Predictions of a model fitted to DFT for real and hypothetical materials:

When Cs2UCl4F2 (space group P-1) is calculated with ML-r2SCAN+U, the effective mass of electrons is 35 m_e.
When VTaBaO6 (space group Pmc2_1, #26) is calculated with ML-r²SCAN, the effective mass of electrons is 2.17 m_e.
When Al2ScCa6P11 (space group P2_1, #4) is calculated with ML-r²SCAN, the effective mass of electrons is 0.74 m_e.
When Pr5C2O17Se3F (space group P-1, #2) is calculated with ML-r²SCAN, the effective mass of electrons is 5.0 m_e.
We ran ML-r2SCAN+rVV10 on SrRb6Cl8 (space group R-3, #148) and found that its effective mass of electrons is 0.46 m_e.
We ran ML-r²SCAN on MgCeNa2S4 (space group P2/m, #10) and found that its effective mass of electrons is 34 m_e.
We ran ML-r²SCAN on K6O5SbCl (space group Cmme, #67) and found that its effective mass of electrons is 0.52 m_e.
When ZrLu2CaS6 (space group C2/c, #15) is calculated with ML-r2SCAN+rVV10, the effective mass of electrons is 0.99 m_e.
We ran ML-r²SCAN on Pd2KS3 (space group P-3m1, #164) and found that its effective mass of electrons is 0.55 m_e.
When SiC3NH4F (space group P-1, #2) is calculated with ML-r2SCAN+rVV10, the effective mass of electrons is 3.0 m_e.
When PdRb2Sb (space group P1, #1) is calculated with ML-r2SCAN+rVV10, the effective mass of electrons is 0.98 m_e.
We ran ML-r2SCAN+rVV10 on W4BiAl2ZrNdO18 (space group R3, #146) and found that its effective mass of electrons is 3.8 m_e.
When ordered Cs0.5K0.5Se0.5S0.5 (space group P3m1, #156) is calculated with ML-r2SCAN+rVV10, the effective mass of electrons is 0.46 m_e.
When Mo3SnK2O12 (space group C2/c, #15) is calculated with ML-r²SCAN, the effective mass of electrons is 6.3 m_e.
We ran ML-r2SCAN+rVV10 on FrB6Te6As2P2 (space group Pmn2_1, #31) and found that its effective mass of electrons is 0.55 m_e.
When NpNaKCl6 (space group P-31c, #163) is calculated with ML-r2SCAN+rVV10, the effective mass of electrons is 43 m_e.